Estimated by a model fitted to DFT

Task: estimate the surrogate HSE06 result for mobile interstitial Ni in charge state +2 in BAs (zinc-blende).
Answer: migration enthalpy 1.68 eV

Task: estimate the ML-estimated HSE06 result for Ca migration by the interstitial mechanism in MoS2 (P63/mmc) (bulk 2H, charge +2).
Answer: rate-limiting migration barrier 1.28 eV

Task: estimate the ML-estimated r2SCAN result for the Si interstitial in the +4 charge state in zinc-blende GaP.
Answer: long-range migration barrier 2.07 eV

Task: estimate the surrogate r2SCAN result for the interstitial P atom in the +1 charge state in wurtzite GaN.
Answer: kinetic barrier to long-range diffusion 1.2 eV